{"compound": "monoclinic Ag2HgGeTe2S2", "space_group": "C2", "system": "H_i center", "method": "ML-r2SCAN+rVV10, against HSE06's band edges", "defect's deepest level, from the nearer band edge [eV]": 0.150}
{"compound": "orthorhombic SrZnS2", "space_group": "Pnma", "system": "P_S center", "method": "ML-r2SCAN, against HSE06's band edges", "defect's deepest level, from the nearer band edge [eV]": 1.30}
{"compound": "C6O2I4", "space_group": "P21/c", "system": "As on I's site", "method": "ML-r2SCAN+rVV10, against HSE06's band edges", "defect's deepest level, from the nearer band edge [eV]": 0.94}
{"compound": "monoclinic BeGeAsP", "space_group": "Cc", "system": "B_As center", "method": "ML-r2SCAN, against HSE06's band edges", "defect's deepest level, from the nearer band edge [eV]": 0.388}
{"compound": "trigonal B4As3S4", "space_group": "P312", "system": "Sb_i center", "method": "ML-r2SCAN+rVV10, against HSE06's band edges", "defect's deepest level, from the nearer band edge [eV]": 0.89}
{"compound": "rhombohedral LiBiO2", "space_group": "R-3m", "system": "P_O center", "method": "ML-r2SCAN+rVV10, against HSE06's band edges", "defect's deepest level, from the nearer band edge [eV]": 1.00}
{"compound": "tetragonal gallium vanadate", "space_group": "I4_1/a", "system": "Ga_V center", "method": "ML-r2SCAN, against HSE06's band edges", "defect's deepest level, from the nearer band edge [eV]": 1.44}
{"compound": "monoclinic ZnGeAsP", "space_group": "Cc", "system": "Ga_Ge center", "method": "ML-r2SCAN, against HSE06's band edges", "defect's deepest level, from the nearer band edge [eV]": 0.114}